ML-r2SCAN and r2SCAN+rVV10 predicts that Rb2PbCl6 [Fm-3m] has a static dielectric constant ε_0 of 6.7.

ML-r2SCAN meta-GGA gives YNbON2 [P1] a static dielectric constant ε_0 of 38.7.

ML-r2SCAN meta-GGA gives Dy3Au3P4 [I-43d] a static dielectric constant ε_0 of 30.9.

ML-HSE06 hybrid DFT predicts that Li5NbO4 [C2/c] has a static dielectric constant ε_0 of 13.5.

ML-HSE06 hybrid DFT predicts that Rb2ScInO4 [P-3m1] has a static dielectric constant ε_0 of 13.5.

ML-r2SCAN and r2SCAN+rVV10 gives Al2GeSb2 [P21] a static dielectric constant ε_0 of 13.3.

ML-r2SCAN+U and HSE06 predicts that K2ZnFeSn2F12 [P21/c] has a static dielectric constant ε_0 of 10.2.

ML-r2SCAN+U and HSE06 gives Li2MnRuO6 [R3m] a static dielectric constant ε_0 of 28.0.

ML-r2SCAN+U and HSE06 predicts that KCu4(PO4)3 [P-1] has a static dielectric constant ε_0 of 7.7.

ML-r2SCAN meta-GGA predicts that ordered Ta0.5Nb0.5Tl3Se3O [C2] has a static dielectric constant ε_0 of 19.5.

ML-r2SCAN+rVV10 and HSE06 gives Ag(SbF6)2 [P-1] a static dielectric constant ε_0 of 4.77.

ML-r2SCAN meta-GGA gives Bi5O7F [P-1] a static dielectric constant ε_0 of 30.6.